| Formula | Space group | System | Functional | Mode-heat-capacity-weighted average anharmonic linewidth as a percentage of frequency |
|---|---|---|---|---|
| Cd6Ga3Cu3Pt4S8 | Cm | at a temperature of 300 K | ML-r²SCAN+rVV10 | 3.82 |
| K2PtTe3O12 | R-3m | at a temperature of 300 K | ML-r²SCAN+U | 2.67 |
| Na4CuAuAs2 | C2/m | at 300 K | ML-r2SCAN | 3.71 |
| Co3Ra2O4F2 | P21/m | at a temperature of 300 K | ML-r2SCAN | 5.43 |